Machine-learning estimates, not calculations

formula; functional; remark; work of separation [J/m²]
P63/mmc Ru(0001) on Pa-3 PdAs2(111); ML-r²SCAN+rVV10; -; 3.74
film of Co2B(110) [I4/mcm] on Cu2ZnSiS4(010) [Pmn21]; ML-r²SCAN+rVV10; this method failed a lab check: work of separation; 1.75
film of ZrW2(110) [Fd-3m] on Si3Ge(112) [P-4m2] [diamond structure (110)]; ML-r²SCAN+rVV10; this method failed a lab check: work of separation; 4.47
film of NbSe2(0001) [P63/mmc] on Ti5Si3(0001) [P63/mcm]; ML-r²SCAN+rVV10; -; 2.12
film of TaMoN(001) [P4/nmm] on TiW(111) [Fd-3m] [bcc (111)]; ML-r²SCAN+rVV10; -; 3.39
film of SrIn2P2(0001) [P63/mmc] on CdS(0001)A [P63mc]; ML-r²SCAN+rVV10; -; 1.07
film of ErAs(100) [Fm-3m] on MgAu(111) [Pm-3m]; ML-r²SCAN+rVV10; -; 1.38
P-3m1 Ta2C(0001) on P-31c Ti3O(10-10); ML-r²SCAN+rVV10; -; 4.22